| Crystal | Symmetry | System | Method | Ionization potential [eV] |
|---|---|---|---|---|
| cubic MnTiF6 (manganese hexafluorotitanate) | Fm-3m | (110) slab, from the bulk band edges | ML-HSE06 | 8.47 |